Surrogate-model predictions

ML-predicted r²SCAN+rVV10 run on Ag2F(01-11)/Pd(110) stack finished: work of separation = 2.15 J/m²
ML-predicted r²SCAN+rVV10 run on TiSi2(010) (Fddd)/SrIn2P2(0001) stack (remark: this method failed a lab check: work of separation) finished: work of separation = 1.7 J/m²
ML-predicted r²SCAN+rVV10 run on ZrW2(110)/W2B(001) stack finished: work of separation = 5.81 J/m²
ML-predicted r²SCAN+rVV10 run on hexagonal NbN(10-11)/Pt(100) stack finished: work of separation = 5.19 J/m²
ML-predicted r²SCAN+rVV10 run on ErSb(100)/WC(10-10) stack finished: work of separation = 2.08 J/m²
ML-predicted r²SCAN+rVV10 run on TaNi2(110)/Cs2HgO2(110) stack (remark: this method failed a lab check: work of separation) finished: work of separation = 2.58 J/m²
ML-predicted r²SCAN+rVV10 run on GeSe(100)/AgCoO2(0001) stack finished: work of separation = 1.32 J/m²
ML-predicted r²SCAN+rVV10 run on monoclinic BiVO4(11-1)/hexagonal CdS(11-20) stack finished: work of separation = 0.5 J/m²
ML-predicted r²SCAN+rVV10 run on Pm-3m TiIr3(100) on I4/mcm Zr2Ni(211) finished: work of separation = 5.56 J/m²
ML-predicted r²SCAN+rVV10 run on Rh(111)/BiOCl(001) stack (remark: this method failed a lab check: work of separation) finished: work of separation = 0.6 J/m²
ML-predicted r²SCAN+rVV10 run on TiAl3(001)/HgIn(10-14) stack finished: work of separation = 2.12 J/m²
ML-predicted r²SCAN+rVV10 run on IrO2(110)/PtGeSe(100) stack (remark: this method failed a lab check: work of separation) finished: work of separation = 2.26 J/m²
ML-predicted r²SCAN+rVV10 run on Sc(0001) on a TaSi2(10−11) substrate (remark: this method has passed no lab check, and failed one on pairs that react) finished: work of separation = 3.32 J/m²
ML-predicted r²SCAN+rVV10 run on I4/mcm Ta5Si3(211) on I4/mmm Ba2ZrS4(001) (remark: this method failed a lab check: work of separation) finished: work of separation = 1.34 J/m²
ML-predicted r²SCAN+rVV10 run on LaRh2(100)/TiH2(101) stack finished: work of separation = 2.61 J/m²
ML-predicted r²SCAN+rVV10 run on V3Sn(111)/CaO2H2(0001) stack (remark: this method failed a lab check: work of separation) finished: work of separation = 0.9 J/m²
ML-predicted r²SCAN+rVV10 run on KHgF3(110)/CoSb3(110) stack finished: work of separation = 1.44 J/m²
ML-predicted r²SCAN+rVV10 run on Bi2O2Te(103)/KCl(110) stack finished: work of separation = 0.35 J/m²
ML-predicted r²SCAN+rVV10 run on Ag(110)/V3B2(201) stack finished: work of separation = 2.62 J/m²
ML-predicted r²SCAN+rVV10 run on MoB2(10-11)/trigonal La2O3(01-11) stack (remark: this method failed a lab check: work of separation) finished: work of separation = 1.45 J/m²
ML-predicted r²SCAN+rVV10 run on hexagonal NbN(10-11)/RuAl2(111) stack (remark: this method failed a lab check: work of separation) finished: work of separation = 3.4 J/m²
ML-predicted r²SCAN+rVV10 run on Ta2C(10-10)/InP(100) stack (remark: this method failed a lab check: work of separation) finished: work of separation = 3.4 J/m²
ML-predicted r²SCAN+rVV10 run on Mo(110) on a B-terminated Mo2B(001) substrate (remark: this method has passed no lab check, and failed one on pairs that react) finished: work of separation = 5.39 J/m²
ML-predicted r²SCAN+rVV10 run on SnO2(101)/rhombohedral MoS2(0001) stack finished: work of separation = 0.43 J/m²